Surrogate-model predictions

With ML-estimated HSE06 hybrid DFT, we obtain for Ta on Hf's site next to W on Hf's site in monoclinic HfO2 in P21/c (remark: shallow levels aren't counted) an ε(2-/-) − Ev of 5.34 eV.